crystal  symmetry  case  functional  result
Rb2Nb3O5I7  R3  -  ML-r2SCAN meta-GGA  modulus of rigidity 8.6 GPa
LuIr3CuB  P6/mmm  -  ML-r2SCAN meta-GGA  E_form -0.57 eV per atom
MnCrN2  P63/mmc  -  ML-r2SCAN meta-GGA  E_form -0.58 eV per atom
cubic ordered Hf0.5Ti0.5N  Fd-3m  (311)-oriented surface  ML-r2SCAN meta-GGA  surface energy per unit area 2.17 J/m^2